crystal; space group; case; functional; remark; ionisation energy [eV]
CoGaSe3(1 0 0) surface; Pnma; -; ML-r2SCAN+rVV10; -; 5.51
CaPbCdO2Cl2(2 0 -1) surface; Cm; -; ML-r2SCAN; -; 6.31
Bi2TeSeO(0 0 1) surface; C2; -; ML-r2SCAN+rVV10; -; 5.39
Na4SnSe4(1 1 0) surface; P-421c; -; ML-r2SCAN+rVV10; -; 4.76
CaCdCl4(1 0 0) surface; C2/m; -; ML-r2SCAN+rVV10; -; 8.15
double perovskite LiLa2SbO6(0 0 1) surface; -; -; ML-r2SCAN; -; 5.13
Li3TbSe3(0001) surface; R-3; -; ML-r2SCAN+rVV10; 4f levels left out; 4.85
Ni2Mn2Rh2O9; P-3c1; (10-11) surface; ML-r2SCAN+U; -; 5.44
Na5LuO5; C2/m; (010) surface; ML-r2SCAN; -; 3.23
Mg2ZnS3(0 1 0) surface; Cc; -; ML-r2SCAN+rVV10; -; 6.65
Ra2Mg(AsO4)2; P21/c; (021) surface; ML-r2SCAN; -; 5.75
Rb2Te(1 0 1) surface; Pnma; -; ML-r2SCAN+rVV10; -; 3.03
AgTiVO5(0 1 1) surface; P212121; -; ML-r2SCAN; -; 6.84
Hf3Cd3PoF22(1 1 0) surface; P1; -; ML-r2SCAN+rVV10; -; 9.03
Zn4HgS5(2 1 0) surface; I-4; -; ML-r2SCAN+rVV10; -; 6.25
(H3O)2HfF6(10-10) surface; P321; -; ML-r2SCAN+rVV10; -; 9.46